| formula | method | remark | electron barrier height [eV] |
|---|---|---|---|
| R$\bar{3}$m PdCoO$_2$(01$\bar{1}$2)/Fd$\bar{3}$m Bi$_2$Sn$_2$O$_7$(110) interface | ML-r²SCAN+rVV10 with HSE06 band edges | this method failed a lab check | 1.0 |
| I4$_1$md NbP(101)/Fm$\bar{3}$m CaO(100) interface | ML-r²SCAN+rVV10 with HSE06 band edges | this method failed a lab check | 2.2 |
| R-3m PdCoO2(0001) on P4mm PbTiO3(100) | ML-r²SCAN+rVV10 with HSE06 band edges | this method failed a lab check | 0.7 |
| Pm$\bar{3}$m TiIr$_3$(110)/I4$_1$/a CaWO$_4$(112) interface, coincidence cell 3 | ML-r²SCAN+rVV10 with HSE06 band edges | this method failed a lab check | 1.3 |
| Im$\bar{3}$m Mo(110)/Pnma LaBO$_3$(100) interface, coincidence cell 3 | ML-r²SCAN+rVV10 with HSE06 band edges | this method failed a lab check | 2.4 |
| P4/mmm MnPt(110) on F-43m BAs(110) | ML-r²SCAN+rVV10 with HSE06 band edges | this method failed a lab check | 1.4 |
| P4/mmm MnPd(001)/F$\bar{4}$3m CuCl(110) interface, coincidence cell 2 | ML-r²SCAN+rVV10 with HSE06 band edges | this method failed a lab check | 1.2 |
| P6/mmm TaB$_2$(0001)/Ia$\bar{3}$ Dy$_2$O$_3$(110) interface | ML-r²SCAN+rVV10 with HSE06 band edges | this method failed a lab check; 4f levels left out | 1.3 |
| R$\bar{3}$m PdCoO$_2$(0001)/P$\bar{3}$m1 BaMg$_2$P$_2$(0001) interface | ML-r²SCAN+rVV10 with HSE06 band edges | this method failed a lab check | 0.2 |
| P2$_1$/m NbSe$_3$(001)/Fm$\bar{3}$m Li$_2$O(111) interface | ML-r²SCAN+rVV10 with HSE06 band edges | this method failed a lab check | 5.4 |
| R-3m Bi(0001) on I-42m Cu2HgSiTe4(001) | ML-r²SCAN+rVV10 with HSE06 band edges | this method failed a lab check | 0.2 |
| I4$_1$md NbP(001)/F$\bar{4}$3m CdS(110) interface | ML-r²SCAN+rVV10 with HSE06 band edges | this method failed a lab check | 0.2 |
| Fm$\bar{3}$m Cu(111)/Ia$\bar{3}$ AgSbF$_6$(110) interface | ML-r²SCAN+rVV10 with HSE06 band edges | this method failed a lab check | 1.2 |
| P6/mmm NbAu$_2$(10$\bar{1}$0)/F$\bar{4}$3m CdSe(110) interface | ML-r²SCAN+rVV10 with HSE06 band edges | this method failed a lab check | -0.2 |
| C2/m TaSb$_2$(001)/Pnma SrZnO$_2$(100) interface | ML-r²SCAN+rVV10 with HSE06 band edges | this method failed a lab check | 1.0 |
| R$\bar{3}$c Zr$_3$O(11$\bar{2}$3)/F$\bar{4}$3m ZnTe(100) interface | ML-r²SCAN+rVV10 with HSE06 band edges | this method failed a lab check | 1.1 |
| I4/mmm TiAl3(001) on P63mc BeO(11-20) | ML-r²SCAN+rVV10 with HSE06 band edges | this method failed a lab check | 4.5 |
| P-6m2 NbN(10-10) on P42/nmc Zn3P2(001) | ML-r²SCAN+rVV10 with HSE06 band edges | this method failed a lab check | 1.1 |
| P6/mmm YSi2(10-10) on Pnma SrCaSi(001), fit 2 | ML-r²SCAN+rVV10 with HSE06 band edges | this method failed a lab check | 0.5 |
| P6$_3$/mmc Ti$_2$AlN(0001)/Pm$\bar{3}$m Ca$_3$BiN(110) interface | ML-r²SCAN+rVV10 with HSE06 band edges | this method failed a lab check | 0.8 |
| P4/mmm TiAlN$_2$(001) [rock salt (100)]/P6$_3$/m Si$_3$P$_4$(10$\bar{1}$0) interface | ML-r²SCAN+rVV10 with HSE06 band edges | this method failed a lab check | 0.7 |
| P-6m2 MoP(10-11) on P4/nmm Ba2OTe(001) | ML-r²SCAN+rVV10 with HSE06 band edges | this method failed a lab check | 0.5 |
| Fm$\bar{3}$m Pd(110)/R$\bar{3}$ ZnPtF$_6$(12$\bar{3}$2) interface | ML-r²SCAN+rVV10 with HSE06 band edges | this method failed a lab check | 1.1 |
| P$\bar{6}$m2 MoC(10$\bar{1}$0)/Ia$\bar{3}$ Lu$_2$O$_3$(110) interface | ML-r²SCAN+rVV10 with HSE06 band edges | this method failed a lab check | 2.3 |
| P6$_3$/mmc Er(10$\bar{1}$0)/R$\bar{3}$m MgCN$_2$(01$\bar{1}$2) interface | ML-r²SCAN+rVV10 with HSE06 band edges | this method failed a lab check; 4f levels left out | 1.4 |
| Pm$\bar{3}$m TiIr$_3$(110)/R$\bar{3}$ SbI$_3$(0001) interface | ML-r²SCAN+rVV10 with HSE06 band edges | this method failed a lab check | 0.7 |
| P$\bar{4}$2$_1$c Pd$_4$Se(001)/Ima2 Ba$_2$In$_2$O$_5$(100) interface | ML-r²SCAN+rVV10 with HSE06 band edges | this method failed a lab check | 1.2 |
| P6$_3$/mmc Ta$_2$GaC(0001)/Pnma Ca$_3$AsN(110) interface | ML-r²SCAN+rVV10 with HSE06 band edges | this method failed a lab check | 1.2 |
| Cmcm SrSn(111)/C2/m As$_2$Te$_3$(001) interface | ML-r²SCAN+rVV10 with HSE06 band edges | this method failed a lab check | 0.1 |
| I4$_1$md NbAs(101)/C2/m BiS$_2$(10$\bar{1}$) interface | ML-r²SCAN+rVV10 with HSE06 band edges | this method failed a lab check | 0.6 |
| Pnma Ni$_2$Si(100)/P2$_1$/c La$_2$SiO$_5$(10$\bar{1}$) interface | ML-r²SCAN+rVV10 with HSE06 band edges | this method failed a lab check | 2.6 |
| P4/mbm Mo$_3$B$_2$(201)/I4/mmm Dy$_2$O$_2$Te(101) interface | ML-r²SCAN+rVV10 with HSE06 band edges | this method failed a lab check; 4f levels left out | 0.7 |